CoY2SrO6 (space group P2_1/c, No. 14) was studied in ML-r²SCAN+U, where its formation energy per atom equals -2.87 eV per atom. A carbon-on-bismuth substitution in eulytite-type Bi4Ge3O12 was studied in ML-r²SCAN with HSE06 band edges (remark: further charges may be stable), where its (-1/0) level relative to the valence band maximum equals 2.40 eV. Mo3ScK3O12 (space group Pca2_1, No. 29) was studied in ML-r²SCAN, where its hole effective mass m_h* equals 22.5 m_0. Within ML-r²SCAN+rVV10 with HSE06 band edges, ML α-In2Se3 (tetrahedral In down)/IrO2(110) (remark: this method failed a lab check) is found to have a Φ_Bn of 0.74 eV. Within ML-r²SCAN+U, Cr4CoCaO8 (space group F-43m, No. 216) is found to have an electron band mass of 2.11 m_0. Within an ML model of a dielectric-dependent hybrid + spin-orbit coupling, the interface of PbTiO3 with AgTaO3 on LSAT(001) (remark: this method failed a lab check) is found to have a conduction band lineup (second layer measured from the first layer) of 0.32 eV. ZrCo4P2 (space group P42/mnm) was studied in ML-HSE, where its estimated electronic band gap equals 0.00 eV. Within ML-r²SCAN, ReZr7N8(100) (space group Fm-3m, No. 225) is found to have a vacuum work function of 2.60 eV.